- KCu2W2O10H2 [No. 12]: ML-r2SCAN and HSE06 electronic permittivity 3.72
- AlGaMgS4 [No. 82]: ML-r2SCAN and r2SCAN+rVV10 electronic permittivity 4.49
- CoCl2·H2O [No. 33]: ML-r2SCAN+U and HSE06 electronic permittivity 2.99
- Ni4LuCs5O10 [No. 82]: ML-HSE06 hybrid DFT electronic permittivity 3.71
- FrClF4 [No. 71]: ML-HSE06 hybrid DFT electronic permittivity 2.34
- Tl2Bi2S6 [R-3m]: ML-r2SCAN meta-GGA electronic permittivity 11.1
- AlIn2AsP2 [No. 81]: ML-HSE06 hybrid DFT electronic permittivity 9.1
- Cr4InAgSe8 [No. 216]: ML-HSE06 hybrid DFT electronic permittivity 9.6
- SnGaAgTe4 [No. 82]: ML-r2SCAN and r2SCAN+rVV10 electronic permittivity 10.7
- CaZnTe2S6 [No. 15]: ML-HSE06 hybrid DFT electronic permittivity 6.54
- NbSr2H8 [No. 8]: ML-r2SCAN and HSE06 electronic permittivity 4.69
- La6Hf4O17 [P21]: ML-HSE06 hybrid DFT electronic permittivity 4.03
- BeTlGa2BSe6 [I-4]: ML-HSE06 hybrid DFT electronic permittivity 6.97
- BaAl4As2O12 [I4/m]: ML-r2SCAN meta-GGA electronic permittivity 3.32
- AuSc7B24O48 [C2]: ML-r2SCAN meta-GGA electronic permittivity by r2SCAN 3.01
- BiAs2S4 [No. 53]: ML-r2SCAN and r2SCAN+rVV10 electronic permittivity 9.6
- Zn3WO6 [P21/c]: ML-HSE06 hybrid DFT electronic permittivity 4.63
- Tl2HCrO3·5H2O [Pmn21]: ML-r2SCAN and r2SCAN+rVV10 electronic permittivity 3.15
- C4H4F3LiO6S [No. 14]: ML-r2SCAN meta-GGA electronic permittivity by r2SCAN 2.18
- Ba3Ti6Ga3P2O20 [P1]: ML-r2SCAN+U and PBEsol+U electronic permittivity 4.64
- CoZnSr2O4 [No. 14]: ML-HSE06 hybrid DFT electronic permittivity 3.68
- C12H14N2O2S2 [No. 2]: ML-HSE06, on the structure from r2SCAN+rVV10 electronic permittivity in HSE06 3.04
- CaBa2Ge6O6N6 [No. 148]: ML-HSE06 hybrid DFT electronic permittivity 3.73
- ScGd3O6 [No. 206]: ML-HSE06, on the structure from r2SCAN+U electronic permittivity 3.80
- Zn3B7O13Cl [F-43c]: ML-r2SCANh electronic permittivity 3.02
- MnBi2Te4 [No. 166]: ML-HSE06, on the structure from r2SCAN+rVV10 electronic permittivity in HSE06 18.3
- CdB2S4O16 [No. 2]: ML-r2SCAN and r2SCAN+rVV10 electronic permittivity 2.50
- Tl2Ba2O5 [No. 14]: ML-HSE06 hybrid DFT electronic permittivity 4.72
- ZrLa2O5 [No. 62]: ML-HSE06 hybrid DFT electronic permittivity 4.07
- Mg4B6O13 [No. 8]: ML-HSE06, on the structure from r2SCAN+U electronic permittivity 2.63
- Li3Si3BrF20 [No. 121]: ML-r2SCAN meta-GGA electronic permittivity by r2SCAN 2.00
- BiIn3Zr3P4O7 [No. 9]: ML-r2SCAN meta-GGA electronic permittivity 10.2